Estimates for ideal, clean interfaces

Pnma SrHfO₃(010)/Fd-3m ZnGa₂O₄(100) stack | ML-estimated r2SCAN+rVV10 | separation work 2.1 J/m²
P6₃/mmc Mg(0001)/I-42d AgAlSe₂(101) stack | ML-estimated r2SCAN+rVV10 (remark: this method failed a lab check: work of separation) | separation work 0.97 J/m²
Pmn2₁ WTe₂(001)/Pm-3m FeCo(110) stack | ML-estimated r2SCAN+rVV10 | separation work 1.41 J/m²
I4/mmm Ca₄Bi₂O(001)/Pm-3m KZnF₃(100) stack | ML-estimated r2SCAN+rVV10 | separation work 0.93 J/m²
Mo(110) on top of Li-terminated LiAlO₂(101) (γ-LiAlO2 type) | ML-estimated r2SCAN+rVV10 (remark: this method failed a lab check: a work of adhesion's change between two substrates) | ideal work of separation (W_sep) 0.9 J/m²
R-3m Bi(0001)/P6₃mc CdSe(0001)A stack | ML-estimated r2SCAN+rVV10 (remark: this method failed a lab check: work of separation) | separation work 0.37 J/m²
Pm-3m MgAu(110)/P6₃/m Ti₃Se₄(10-10) stack | ML-estimated r2SCAN+rVV10 | separation work 1.07 J/m²
I4/mmm La₂BiO₂(101)/P-3m1 Ni₂In₃(0001) stack | ML-estimated r2SCAN+rVV10 | separation work 1.44 J/m²
Pm-3m TiRe(100)/Pbcn Mo₂C(010) stack | ML-estimated r2SCAN+rVV10 | separation work 5.59 J/m²
Cmcm VB(010) on Fm-3m GeTe(111) | ML-estimated r2SCAN+rVV10 (remark: this method failed a lab check: work of separation) | separation work 2.75 J/m²
Pnma SrHfO₃(001)/F-43m VFeSb(110) stack | ML-estimated r2SCAN+rVV10 | separation work 2.19 J/m²
Im-3m Mo(110)/Pnma SrSnO₃(001) stack | ML-estimated r2SCAN+rVV10 (remark: this method failed a lab check: work of separation) | separation work 3.11 J/m²
I-42d SiO2(101) on R-3 ZnGeO3(0001) | ML-estimated r2SCAN+rVV10 | separation work 0.87 J/m²
P6₃/mmc PdTe(10-10)/P4/nmm BaHfN₂(001) stack | ML-estimated r2SCAN+rVV10 (remark: this method failed a lab check: work of separation) | separation work 0.88 J/m²
Im-3m Li(111)/F-43m NbRuSb(110) stack | ML-estimated r2SCAN+rVV10 (remark: this method failed a lab check: work of separation) | separation work 2.03 J/m²
Fm-3m ScAs(100)/I4/mmm Ba₄As₂O(001) stack | ML-estimated r2SCAN+rVV10 (remark: this method failed a lab check: work of separation) | separation work 0.6 J/m²
Pm-3m MgPd(111)/P6/mmm VB₂(10-11) stack | ML-estimated r2SCAN+rVV10 | separation work 2.72 J/m²
Cmcm YSi(111)/Cmcm DyCl₃(010) stack | ML-estimated r2SCAN+rVV10 (remark: this method failed a lab check: work of separation) | separation work 0.72 J/m²
P6₃/mmc Lu(0001)/P4/mbm Mo₃B₂(110) stack | ML-estimated r2SCAN+rVV10 | separation work 4.55 J/m²
Fm-3m TbAs(100)/Fm-3m Rb₂Se(111) stack | ML-estimated r2SCAN+rVV10 (remark: this method failed a lab check: work of separation) | separation work 0.37 J/m²
Pnnm CuSe₂(101)/C2/m TiO(20-1) stack | ML-estimated r2SCAN+rVV10 | separation work 2.83 J/m²
I4/mmm Hf₃Te₂(001)/I4/mmm Y₂BiO₂(001) stack | ML-estimated r2SCAN+rVV10 | separation work 1.91 J/m²
P6₃/mmc Mo₂GaC(10-12)/Fm-3m NdTe(100) stack | ML-estimated r2SCAN+rVV10 | separation work 1.89 J/m²
P42/mmc PtS(112) on R-3 CaMgC2O6(10-14) | ML-estimated r2SCAN+rVV10 | separation work 1.1 J/m²
P-4m2 Ga₂AsP(112) [zincblende (110)]/F-43m ZnS(110) stack | ML-estimated r2SCAN+rVV10 | separation work 1.53 J/m²
Cmce P(010)/Pnma CsPbBr₃(010) stack | ML-estimated r2SCAN+rVV10 | separation work 0.28 J/m²
Fm-3m KCl(100) on P-3m1 HfS2(0001) | ML-estimated r2SCAN+rVV10 | separation work 0.23 J/m²
Fm-3m TaC(100)/Fd-3m LaMg₂(111) stack | ML-estimated r2SCAN+rVV10 | separation work 2.09 J/m²
R-3m Sb(0001)/P6₃/mmc SrAgP(0001) stack | ML-estimated r2SCAN+rVV10 (remark: this method failed a lab check: work of separation) | separation work 0.77 J/m²
Pm-3m ScPd₃(110)/P-4m2 HgCdTe₂(100) [zincblende (110)] stack | ML-estimated r2SCAN+rVV10 (remark: this method failed a lab check: work of separation) | separation work 1.84 J/m²
I4/m Nb₅Se₄(100)/I-42d CuInSe₂(110) stack | ML-estimated r2SCAN+rVV10 (remark: this method failed a lab check: work of separation) | separation work 0.38 J/m²
Fd-3m ZrW₂(111)/Fm-3m LaMg₃(111) stack | ML-estimated r2SCAN+rVV10 | separation work 3.85 J/m²